La2SiSe4(CN2) in P-1, #2 was studied in ML-DFT-r2SCAN, where its hole mass equals 1.13 m_e.
Li2Y2B2MoC2O14 in P2_1/c, #14 was studied in ML-DFT-r2SCAN, where its hole mass equals 13.8 m_e.
CsRbCdPb in P2_1/m, #11 was studied in ML-DFT-r2SCAN, where its hole mass equals 1.34 m_e.
Within ML-DFT-r2SCAN, TiOF2 in Pnna, #52 is found to have a hole mass of 3.7 m_e.
BaAs2S4 in P1, #1 was studied in ML-r2SCAN+rVV10, where its hole mass equals 1.84 m_e.
Within ML-r2SCAN+rVV10, RbLiPdBr6 in P-31c is found to have a hole mass of 7.4 m_e.
Within ML-r2SCAN+rVV10, C10H12Cl2N4O2Ca in P-1, #2 is found to have a hole mass of 9.2 m_e.
Within ML-DFT-r2SCAN, TlCdYF6 in Imma, #74 is found to have a hole mass of 5.5 m_e.
C17H13NO4 in P2_1, #4 was studied in ML-DFT-r2SCAN, where its hole mass equals 10.5 m_e.
C10H10N4O in Cc, #9 was studied in ML-DFT-r2SCAN, where its hole mass equals 8.8 m_e.
GeAs2S6 in R3, #146 was studied in ML-r2SCAN+rVV10, where its hole mass equals 1.49 m_e.
Within ML-DFT-r2SCAN, Ra2HfO4 in Pbam is found to have a hole mass of 2.40 m_e.
Within ML-r2SCAN+U, TiVTeO6 in P4_2nm, #102 is found to have a hole mass of 13.4 m_e.
Within ML-r2SCAN+rVV10, Al6Hg2Ge6S23 in P1, #1 is found to have a hole mass of 3.6 m_e.
Li3UO4 in P6_3mc, #186 was studied in ML-DFT-r2SCAN, where its hole mass equals 36 m_e.
Li3MnBr6 in P-1 was studied in ML-r2SCAN+U+rVV10, where its hole mass equals 2.37 m_e.
Within ML-r2SCAN+U, Ca6MnFeO8 in P4/mmm is found to have a hole mass of 4.9 m_e.
La2P2S6 in R-3 was studied in ML-r2SCAN+rVV10, where its hole mass equals 1.93 m_e.
SrCo2(AsO4)2 in R-3, #148 was studied in ML-r2SCAN+U, where its hole mass equals 10.2 m_e.
KRbCa2Sb2Se8 in P-1, #2 was studied in ML-r2SCAN+rVV10, where its hole mass equals 2.04 m_e.
Within ML-r2SCAN+rVV10, Na3Bi2ScSe6 in C2/m, #12 is found to have a hole mass of 0.62 m_e.
Tl4SnS3 in P4/ncc, #130 was studied in ML-r2SCAN+rVV10, where its hole mass equals 0.40 m_e.
RbFe(TeO3)(TeO4) in R-3m, #166 was studied in ML-r2SCAN+U, where its hole mass equals 3.19 m_e.
Within ML-DFT-r2SCAN, Ba3Sr2Be4Mg3Si6O24 in P3, #143 is found to have a hole mass of 8.6 m_e.
Within ML-HSE06 with spin-orbit coupling where it matters, averaged at 300 K, over all directions, ZnInAsTe in R3m, #160 is found to have a mean hole mass in HSE06 of 0.36 mₑ.
Within ML-DFT-r2SCAN, Ba4ZrTi3O12 in I4mm is found to have a hole mass of 1.89 m_e.
ScGa3S6 in R3, #146 was studied in ML-HSE06 with spin-orbit coupling where it matters, averaged at 300 K, over all directions, where its mean hole mass in HSE06 equals 0.97 mₑ.
Within ML-r2SCAN+U, Ba2GdFe2Cu5O10 in I41/a is found to have a hole mass of 7.2 m_e.
K3Na3PbCl8 in R-3m, #166 was studied in ML-r2SCAN+rVV10, where its hole mass equals 4.6 m_e.
Within an ML model of a calculation of effective masses (r2SCAN on HSE06's structure, without spin-orbit coupling), GeC in P6_3, #173 is found to have a mean hole mass of 0.84 mₑ.
Within ML-r2SCAN+rVV10, BaCa3Te4 in P6_3/mmc, #194 is found to have a hole mass of 0.56 m_e.
Within ML-DFT-r2SCAN, Ba3MgSi2 in Ibam is found to have a hole mass of 0.51 m_e.